SnCO3 (Pnma), interstitial H, in the growth that favours it most / ML-r²SCAN with HSE06 band edges (remark: further charges may be stable) / formation energy ΔE_f with the Fermi level at the center of the bandgap: 1.40 eV
AsSF (P21/m), O atom occupying a S lattice site, under the most favorable growth conditions for the defect / ML-r²SCAN+rVV10 with HSE06 band edges (remark: further charges may be stable) / formation energy ΔE_f with the Fermi level at the center of the bandgap: 0.50 eV
Zn2V2O7 (C2/c), Cr atom occupying a vanadium lattice site / an ML model of the study of a defect (r²SCAN, against HSE06's band edges) (remark: further charges may be stable) / formation energy of the defect with the Fermi level at mid-gap, under growth conditions that favour it: 0.48 eV
tetragonal Sr2MgWO6, Ta atom occupying a W lattice site, under the most favorable growth conditions for the defect / ML-r²SCAN with HSE06 band edges (remark: further charges may be stable) / formation energy ΔE_f with the Fermi level at the center of the bandgap: -0.18 eV
Li4PaS4 (C2/m), interstitial H / an ML model of the study of a defect (r²SCAN, against HSE06's band edges) (remark: further charges may be stable) / formation energy of the defect with the Fermi level at mid-gap, under growth conditions that favour it: 1.39 eV
Bi3InSn2Se8 (C2/m), interstitial H, in the growth that favours it most / ML-r²SCAN+rVV10 with HSE06 band edges (remark: further charges may be stable) / formation energy ΔE_f with the Fermi level at the center of the bandgap: 1.03 eV
SrSi7P10 (P1), Cr atom occupying a P lattice site, under the most favorable growth conditions for the defect / ML-r²SCAN with HSE06 band edges (remark: further charges may be stable) / formation energy ΔE_f with the Fermi level at the center of the bandgap: 1.87 eV
P2Se2O9 (Cc), H interstitial, under the most favorable growth conditions for the defect / ML-r²SCAN with HSE06 band edges (remark: further charges may be stable) / formation energy ΔE_f with the Fermi level at the center of the bandgap: 0.55 eV
α-CaSiN2, S atom occupying a N lattice site, under the most favorable growth conditions for the defect / ML-r²SCAN with HSE06 band edges (remark: further charges may be stable) / formation energy ΔE_f with the Fermi level at the center of the bandgap: 2.87 eV
Ti2N2S (P-3m1), P atom occupying a N lattice site, under the most favorable growth conditions for the defect / ML-r²SCAN with HSE06 band edges (remark: further charges may be stable) / formation energy ΔE_f with the Fermi level at the center of the bandgap: 2.80 eV
Na2CdGeTe2Se2 (P-1), vacancy on the Te sublattice, under the most favorable growth conditions for the defect / ML-r²SCAN+rVV10 with HSE06 band edges (remark: further charges may be stable) / formation energy ΔE_f with the Fermi level at the center of the bandgap: 1.25 eV
MgGa2C2 (P-3m1), H interstitial, under the most favorable growth conditions for the defect / ML-r²SCAN with HSE06 band edges (remark: further charges may be stable) / formation energy ΔE_f with the Fermi level at the center of the bandgap: 1.32 eV
SrY2S4 (Cmcm), F atom occupying a S lattice site, under the most favorable growth conditions for the defect / ML-r²SCAN+rVV10 with HSE06 band edges (remark: further charges may be stable) / formation energy ΔE_f with the Fermi level at the center of the bandgap: -0.56 eV
Ca2Al2Hf2O9 (Pbcn), La atom occupying a Ca lattice site, under the most favorable growth conditions for the defect / ML-r²SCAN with HSE06 band edges (remark: further charges may be stable) / formation energy ΔE_f with the Fermi level at the center of the bandgap: -1.00 eV
Ba6Mg5Si2N10 (I4/mmm), Mg on Ba's site, in the growth that favours it most / ML-r²SCAN with HSE06 band edges (remark: further charges may be stable) / formation energy ΔE_f with the Fermi level at the center of the bandgap: 1.33 eV
Sm3MnGaS7 (P63), H interstitial, under the most favorable growth conditions for the defect / ML-r²SCAN+rVV10 with HSE06 band edges (remark: further charges may be stable) / formation energy ΔE_f with the Fermi level at the center of the bandgap: 1.72 eV
Mg2CdZn2Te5 (I-4m2), Li atom occupying a Mg lattice site, under the most favorable growth conditions for the defect / ML-r²SCAN+rVV10 with HSE06 band edges (remark: further charges may be stable) / formation energy ΔE_f with the Fermi level at the center of the bandgap: -0.01 eV
cooperite (PtS), Cl atom occupying a S lattice site, under the most favorable growth conditions for the defect / ML-r²SCAN with HSE06 band edges (remark: further charges may be stable) / formation energy ΔE_f with the Fermi level at the center of the bandgap: 1.50 eV
Ba(AsF6)2 (P1), Mo on As's site, in the growth that favours it most / ML-r²SCAN+rVV10 with HSE06 band edges (remark: further charges may be stable) / formation energy ΔE_f with the Fermi level at the center of the bandgap: 0.47 eV
BaSrW2O8 (I-4m2), vacancy on the W sublattice, under the most favorable growth conditions for the defect / ML-r²SCAN with HSE06 band edges (remark: further charges may be stable) / formation energy ΔE_f with the Fermi level at the center of the bandgap: 5.69 eV
Ba2FeO3Br (P4/nmm), Fe self-interstitial, under the most favorable growth conditions for the defect / ML-r²SCAN with HSE06 band edges (remark: further charges may be stable) / formation energy ΔE_f with the Fermi level at the center of the bandgap: 2.69 eV
Sr2Zr3O8 (C2/m), Pm atom occupying a Sr lattice site, under the most favorable growth conditions for the defect / ML-r²SCAN with HSE06 band edges (remark: further charges may be stable) / formation energy ΔE_f with the Fermi level at the center of the bandgap: -1.77 eV
Ti2Ga2WO10 (P21), Ni atom occupying a Ga lattice site, under the most favorable growth conditions for the defect / ML-r²SCAN with HSE06 band edges (remark: further charges may be stable) / formation energy ΔE_f with the Fermi level at the center of the bandgap: 0.49 eV
CuSbSe2 (Pnma), Si on Se's site, in the growth that favours it most / ML-r²SCAN+rVV10 with HSE06 band edges (remark: further charges may be stable) / formation energy ΔE_f with the Fermi level at the center of the bandgap: 2.10 eV
Ag2BeSiSe4 (I-4), Mg on Si's site, in the growth that favours it most / ML-r²SCAN with HSE06 band edges (remark: further charges may be stable) / formation energy ΔE_f with the Fermi level at the center of the bandgap: 0.86 eV
BiSiTe3 (P-31m), O atom occupying a Te lattice site, under the most favorable growth conditions for the defect / ML-r²SCAN+rVV10 with HSE06 band edges (remark: further charges may be stable) / formation energy ΔE_f with the Fermi level at the center of the bandgap: 2.38 eV
MgAlAsTe (R3m), Si atom occupying a Mg lattice site, under the most favorable growth conditions for the defect / ML-r²SCAN with HSE06 band edges (remark: further charges may be stable) / formation energy ΔE_f with the Fermi level at the center of the bandgap: 1.40 eV
Cs2Rb2PdSn2Cl2 (Cmmm), interstitial H / an ML model of the study of a defect (r²SCAN+rVV10, against HSE06's band edges) (remark: further charges may be stable) / formation energy of the defect with the Fermi level at mid-gap, under growth conditions that favour it: 1.19 eV
Mg19Cd4Cu4Te5S20 (P4/nmm), vacancy on the Cd sublattice, under the most favorable growth conditions for the defect / ML-r²SCAN with HSE06 band edges (remark: further charges may be stable) / formation energy ΔE_f with the Fermi level at the center of the bandgap: -0.13 eV
WMoS4 (Cmm2), N on S's site, in the growth that favours it most / ML-r²SCAN+rVV10 with HSE06 band edges (remark: further charges may be stable) / formation energy ΔE_f with the Fermi level at the center of the bandgap: 0.97 eV
La2O2(O2) (C2/m), N on O's site / an ML model of the study of a defect (r²SCAN, against HSE06's band edges) (remark: further charges may be stable) / formation energy of the defect with the Fermi level at mid-gap, under growth conditions that favour it: 3.47 eV
Ag2HgGeSe2S2 (C2), H interstitial, under the most favorable growth conditions for the defect / ML-r²SCAN+rVV10 with HSE06 band edges (remark: further charges may be stable) / formation energy ΔE_f with the Fermi level at the center of the bandgap: 0.86 eV